crystal & space group & system & method & remark & result \\
\hline
ordered ZnSe$_{0.2}$S$_{0.8}$ & I4mm & - & ML-r²SCAN & - & bulk modulus B 73 GPa \\
37.9Ta$_2$O$_5$-62.1SrO glass (mol%) & - & - & ML-r2SCAN+rVV10 & a learned potential made the glass & formation energy per atom -3.2 eV/atom \\
amorphous Se50Ge21S23Te6 & - & - & ML-r²SCAN & a learned potential made the glass & zero-frequency dielectric constant 8 \\
sodium barium beryllium arsenide (NaBaBe$_3$As$_3$) & P4/nmm & - & ML-r2SCAN+rVV10 & - & ΔH$_f$ -0.7 eV/atom \\
Hf$_{0.69}$B$_{0.2}$Si$_{0.11}$O$_{0.834}$N$_{0.711}$ glass & - & - & ML-r2SCAN+rVV10 & a learned potential made the glass & dens. 8.1 g cm⁻³ \\
29.1Al$_2$O$_3$-38.4TiO$_2$-29.1SiO$_2$-3.3Y$_2$O$_3$ glass (mol%) & - & - & ML-r²SCAN & a learned potential made the glass & formation energy per atom -3.1 eV/atom \\
BaY2Mg16Sc & P21/m & - & ML-r²SCAN & - & ΔH$_f$ 0.0 eV/atom \\
scandium gallium oxide (Sc$_3$GaO$_6$) & Cmc2$_1$ & (110) face & ML-r²SCAN & - & ionization potential 6.4 eV \\
Ca$_{21}$YMg$_2$Ga$_{32}$Au$_{14}$ & C2 & - & ML-r²SCAN & - & modulus of elasticity in shear 35 GPa \\
scheelite-type neodymium tantalate & - & - & ML-r²SCAN & without LO-TO splitting & ω$_{max}$(Γ) 823 1/cm \\
FeB-type ZrGe (010) grown on monoclinic ZrO$_2$ (11$\bar{1}$) & - & - & ML-r2SCAN+rVV10 & this method failed a lab check & W$_{sep}$ 1.5 J/m^2 \\
52TeO$_2$-28SiO$_2$-13ZrO$_2$-7ZnO glass (mol%) & - & - & ML-r2SCAN+rVV10 & a learned potential made the glass & dens. 4.6 g cm⁻³ \\
51SiO$_2$-38MgO-11SrO glass (mol%) & - & - & ML-HSE & a learned potential made the glass & predicted bandgap with tail states 5.4 eV \\
magnesium rhodium oxide (MgRh$_3$O) & Pm$\bar{3}$m & (211) face & ML-r2SCAN+rVV10 & - & surface formation energy 2.0 J/m^2 \\
VCu2 & Cmme & (001) surface & ML-r²SCAN & - & surface formation energy 1.6 J/m^2 \\
amorphous Ge25As28Zr47 & - & - & ML-r2SCAN+rVV10 & a learned potential made the glass & Young's modulus E 98 GPa \\
lanthanum palladium antimonide (La$_2$Pd$_8$Sb) & Fm$\bar{3}$m & - & ML-r²SCAN & - & bare plasma frequency ω$_{pl}$ 3.1 eV \\
silver zinc aluminum sulfide (AgZn$_2$AlS$_4$) & I$\bar{4}$2m & - & ML-r2SCAN+rVV10 & - & average lattice thermal conductivity κ$_L$ at room temperature without isotope scattering (Boltzmann transport equation, r2SCAN) 4 W/m·K \\
SbW/HfO$_2$ interface, with 2 interfacial O atoms per nm² & - & - & ML-r²SCAN & a learned potential made the glass; this method failed a lab check & EWF 4.7 eV \\
lithium silver antimonide (Li$_5$AgSb$_2$) & P$\bar{4}$m2 & Sb-on-Ag antisite defect (SbAg) & ML-DD-RSH-CAM & further charges may be stable & (+/0) charge transition level above the VBM 0.3 eV \\
SnSbSe2F & P-1 & - & ML-r²SCAN & - & optical dielectric constant calculated with r2SCAN 10 \\
junction between K$_x$Ag$_{1-x}$TaO$_3$ (x = 0.5) and KNbO$_3$, pseudomorphic on PrScO$_3$(001) & - & - & an ML model of a dielectric-dependent hybrid with spin–orbit coupling & this method failed a lab check & conduction band discontinuity ΔE$_c$ (positive if higher in KNbO$_3$) -0.7 eV \\
96Bi$_2$O$_3$-4Ta$_2$O$_5$ glass (mol%) & - & - & ML-r²SCAN & a learned potential made the glass & zero-frequency dielectric constant 26 \\
CaYCuTeSe2 & Cmcm & Tm on Ca's site & ML-r2SCAN+rVV10 with HSE06 band edges & further charges may be stable; 4f levels left out & (+/0) charge transition level above the VBM 1.4 eV \\